Machine-learning estimates, not calculations

## cubic HfO2 (110) covered by YPd3 (110)
ML-predicted r2SCAN+rVV10 results
remark: this method failed a lab check: work of separation
work of separation: 1.6 J/m²

## FePd (101) covered by YGe (111)
ML-predicted r2SCAN+rVV10 results
work of separation: 2.67 J/m²

## Fm-3m Yb(111) on P-3m1 MgBr2(0001)
ML-predicted r2SCAN+rVV10 results
remark: this method failed a lab check: work of separation
work of separation: 0.36 J/m²

## P213 CoSi(110) on Im-3m Fe(110)
ML-predicted r2SCAN+rVV10 results
work of separation: 3.91 J/m²

## TiTc (110) covered by NiGe (011)
ML-predicted r2SCAN+rVV10 results
work of separation: 3.58 J/m²

## SrTiO3 (100) covered by PbSe (100)
ML-predicted r2SCAN+rVV10 results
work of separation: 0.59 J/m²

## AlSb (110) covered by CaCN2 (01-12)
ML-predicted r2SCAN+rVV10 results
work of separation: 0.54 J/m²

## Cu3Al (100) covered by PtIn2 (111)
ML-predicted r2SCAN+rVV10 results
work of separation: 1.87 J/m²